Estimates for ideal, clean interfaces

At the ML-estimated r2SCAN+rVV10 level, Ti5Se4(100) grown on Ba2ZnO3(001) (remark: this method failed a lab check: work of separation) shows a work of separation of 0.73 J/m².
According to ML-estimated r2SCAN+rVV10, Au2O3(110) grown on CeO2(110) has a work of separation of 2.14 J/m².
At the ML-estimated r2SCAN+rVV10 level, the rhombohedral MoB2-structured MoB2(10−14)–Ta(110) interface (remark: this method has passed no lab check, and failed one on pairs that react) shows a work of separation of 5.45 J/m².
According to ML-estimated r2SCAN+rVV10, the monoclinic tungsten trioxide-structured WO3(010)–Ag(001) interface (remark: this method failed a lab check: a work of adhesion's change between two substrates) has a work of separation of 0.65 J/m².
At the ML-estimated r2SCAN+rVV10 level, YRh2(111) grown on Ir(111) shows a work of separation of 4.34 J/m².
According to ML-estimated r2SCAN+rVV10, Ta2Si(101) grown on Mg(10-11) has a work of separation of 2.37 J/m².
At the ML-estimated r2SCAN+rVV10 level, NaTmS2(10-14) grown on LiC(011) shows a work of separation of 0.53 J/m².
According to ML-estimated r2SCAN+rVV10, BaZnOS(010) grown on Y2SiO5(11-1) has a work of separation of 0.7 J/m².
At the ML-estimated r2SCAN+rVV10 level, BaSe(100) grown on Mg2NF(001) shows a work of separation of 0.56 J/m².
According to ML-estimated r2SCAN+rVV10, Y3Ge5(010) grown on Pd7Se2(001) has a work of separation of 2.81 J/m².
According to ML-estimated r2SCAN+rVV10, Hf(0001) grown on NaBiO3(0001) (remark: this method failed a lab check: work of separation) has a work of separation of 8.6 J/m².
At the ML-estimated r2SCAN+rVV10 level, ThN(100) grown on SrH2(100) (remark: this method failed a lab check: work of separation) shows a work of separation of 1.24 J/m².
At the ML-estimated r2SCAN+rVV10 level, the MnP-structured PdSi(111)–Al(001) interface (remark: this method has passed no lab check, and failed one on pairs that react) shows a work of separation of 2.37 J/m².
At the ML-estimated r2SCAN+rVV10 level, Imm2 Cu2SnTe3(101) on C2/m NbSb2(10-1) shows a work of separation of 0.76 J/m².
According to ML-estimated r2SCAN+rVV10, MoP(10-11) grown on MgAl2C2(10-11) (remark: this method failed a lab check: work of separation) has a work of separation of 1.66 J/m².
According to ML-estimated r2SCAN+rVV10, R3m CsGeI3(11-20) on 4H SiC(10-10) has a work of separation of 1.01 J/m².
According to ML-estimated r2SCAN+rVV10, SrHg(110) grown on VIr3(110) has a work of separation of 3.26 J/m².
According to ML-estimated r2SCAN+rVV10, the anti-CdI2-structured Nb2C(01−11)–K(110) interface (remark: this method has passed no lab check, and failed one on pairs that react) has a work of separation of 0.9 J/m².
At the ML-estimated r2SCAN+rVV10 level, IrGe4(10-11) grown on CsCl(110) (remark: this method failed a lab check: work of separation) shows a work of separation of 0.37 J/m².
According to ML-estimated r2SCAN+rVV10, Ti3O(10-10) grown on GeF2(101) (remark: this method failed a lab check: work of separation) has a work of separation of 2.8 J/m².
According to ML-estimated r2SCAN+rVV10, P63/mmc La(0001) on P6/mmm BaAg5(11-21) has a work of separation of 1.83 J/m².
At the ML-estimated r2SCAN+rVV10 level, AgAlSe2(110) grown on YOF(0001) shows a work of separation of 0.51 J/m².
At the ML-estimated r2SCAN+rVV10 level, Fm-3m Pd(111) on Immm RbO(011) (remark: this method failed a lab check: work of separation) shows a work of separation of 0.66 J/m².
According to ML-estimated r2SCAN+rVV10, Fm-3m Ag(111) on R-3m ScAlCO(01-12) (remark: this method failed a lab check: work of separation) has a work of separation of 0.97 J/m².
At the ML-estimated r2SCAN+rVV10 level, Ti3AlN(100) grown on CoSi(100) shows a work of separation of 3.32 J/m².
According to ML-estimated r2SCAN+rVV10, ScPt3(100) grown on FeNi3(100) has a work of separation of 4.33 J/m².
According to ML-estimated r2SCAN+rVV10, MgH2(100) grown on ScNiBi(110) has a work of separation of 1.39 J/m².
According to ML-estimated r2SCAN+rVV10, Pnma PtSi(011) on P4/mmm NbIr(101) has a work of separation of 3.4 J/m².
According to ML-estimated r2SCAN+rVV10, YSe(100) grown on AlF3(11-20) (remark: this method failed a lab check: work of separation) has a work of separation of 0.78 J/m².
According to ML-estimated r2SCAN+rVV10, P-3m1 MgBe2N2(0001) on I-42d MgSiAs2(100) has a work of separation of 1.03 J/m².
According to ML-estimated r2SCAN+rVV10, Ni(111) grown on SrGa4(112) has a work of separation of 2.84 J/m².
According to ML-estimated r2SCAN+rVV10, the fluorite-structured SrF2(111)–Be(0001) interface (remark: this method failed a lab check: a work of adhesion's change between two substrates) has a work of separation of 0.46 J/m².